Surrogate-model predictions

Within estimated hybrid DFT (HSE06), the Sc–N complex (Sc_Hf–N_i) in m-HfO2 (remark: shallow levels aren't counted) is found to have a (0/-2) transition level above the valence band of 2.9 eV.